# Estimates from a network trained on simulations (not calculations)

ML-r²SCAN+rVV10 gives amorphous Si43H33N13C11 at 2.279 g/cm³ (remark: a learned potential made the glass) a Young modulus of 112 GPa.
ML-r²SCAN+rVV10 predicts that amorphous N19O5Si76 (ρ = 2.254 g/cm³) (remark: a learned potential made the glass) has a Young modulus of 115 GPa.
ML-r²SCAN predicts that amorphous Ca11Co85Ta4 (remark: a learned potential made the glass; the modulus is about 15% above a fully relaxed glass's) has a Young modulus of 108 GPa.
ML-r²SCAN+rVV10 predicts that amorphous Si0.47B0.43Al0.1OxNy (N/(N+O) = 0.1) (remark: a learned potential made the glass) has a Young modulus of 57 GPa.
ML-r²SCAN+rVV10 predicts that amorphous Si95C5 oxide (remark: a learned potential made the glass) has a Young modulus of 65 GPa.
ML-r²SCAN+rVV10 predicts that amorphous As21Ge14Sb9Se56 (remark: a learned potential made the glass) has a Young modulus of 17.1 GPa.
ML-r²SCAN+rVV10 predicts that amorphous Y0.79La0.21O1.5 (remark: a learned potential made the glass) has a Young modulus of 101 GPa.
ML-r²SCAN predicts that amorphous Si35Ta65 (remark: a learned potential made the glass; the modulus is about 15% above a fully relaxed glass's) has a Young modulus of 203 GPa.
ML-r²SCAN+rVV10 predicts that amorphous Sn0.42Zn0.34In0.24O1.54 (remark: a learned potential made the glass) has a Young modulus of 114 GPa.
ML-r²SCAN+rVV10 predicts that amorphous Sb8Si14Te78 (remark: a learned potential made the glass) has a Young modulus of 17.9 GPa.
ML-r²SCAN+rVV10 predicts that amorphous C20Cu23Si48Ta9 (ρ = 2.905 g/cm³) (remark: a learned potential made the glass) has a Young modulus of 201 GPa.
ML-r²SCAN predicts that amorphous Co46P30Ta24 (remark: a learned potential made the glass; the modulus is about 15% above a fully relaxed glass's) has a Young modulus of 191 GPa.
ML-r²SCAN+rVV10 predicts that amorphous Fe51Al27Hf22 oxide (remark: a learned potential made the glass) has a Young modulus of 125 GPa.
ML-r²SCAN+rVV10 predicts that amorphous Ge17S25Sb32Se26 (remark: a learned potential made the glass) has a Young modulus of 22.5 GPa.
ML-r²SCAN+rVV10 predicts that amorphous La0.68Ga0.23Al0.09O1.5 (remark: a learned potential made the glass) has a Young modulus of 83 GPa.
ML-r²SCAN+rVV10 predicts that amorphous Ge55Sb10Se29S6 (remark: a learned potential made the glass) has a Young modulus of 42.0 GPa.
ML-r²SCAN+rVV10 predicts that amorphous Ag18Ga25Ge17Te40 (remark: a learned potential made the glass) has a Young modulus of 41.7 GPa.
ML-r²SCAN+rVV10 gives amorphous As42Ge7Se51 (remark: a learned potential made the glass) a Young modulus of 16.3 GPa.
ML-r²SCAN+rVV10 predicts that amorphous Sn0.72In0.18W0.1O2.01 (remark: a learned potential made the glass) has a Young modulus of 115 GPa.
ML-r²SCAN gives amorphous Co6Fe69P25 (remark: a learned potential made the glass; the modulus is about 15% above a fully relaxed glass's) a Young modulus of 153 GPa.
ML-r²SCAN predicts that amorphous Al2Co90Ni4Ta4 (remark: a learned potential made the glass; the modulus is about 15% above a fully relaxed glass's) has a Young modulus of 161 GPa.
ML-r²SCAN+rVV10 gives amorphous Sr82Ca12W6 oxide (remark: a learned potential made the glass) a Young modulus of 54 GPa.
ML-r²SCAN+rVV10 gives amorphous Zn0.52In0.41Zr0.07O1.275 (remark: a learned potential made the glass) a Young modulus of 103 GPa.
ML-r²SCAN+rVV10 predicts that amorphous In23Sb32Ta15Te30 (remark: a learned potential made the glass) has a Young modulus of 36.7 GPa.
ML-r²SCAN+rVV10 predicts that amorphous Si0.7Mg0.24Y0.06OxNy (N/(N+O) = 0.53) (remark: a learned potential made the glass) has a Young modulus of 157 GPa.
ML-r²SCAN+rVV10 gives amorphous H24Si6W70 (ρ = 2.087 g/cm³) (remark: a learned potential made the glass) a Young modulus of 221 GPa.
ML-r²SCAN+rVV10 gives amorphous Si0.48Al0.32Zr0.2OxNy (N/(N+O) = 0.09) (remark: a learned potential made the glass) a Young modulus of 105 GPa.
ML-r²SCAN+rVV10 predicts that amorphous Al85Te15 oxide (remark: a learned potential made the glass) has a Young modulus of 135 GPa.
ML-r²SCAN+rVV10 predicts that amorphous Si50H24C26 at 2.053 g/cm³ (remark: a learned potential made the glass) has a Young modulus of 96 GPa.
ML-r²SCAN+rVV10 gives amorphous Sr0.57Ba0.43OxNy (N/(N+O) = 0.43) (remark: a learned potential made the glass) a Young modulus of 34.2 GPa.
ML-r²SCAN+rVV10 gives amorphous Al81H19 (ρ = 2.136 g/cm³) (remark: a learned potential made the glass) a Young modulus of 88 GPa.
ML-r²SCAN+rVV10 predicts that amorphous Mo66Te34 oxide (remark: a learned potential made the glass) has a Young modulus of 45.4 GPa.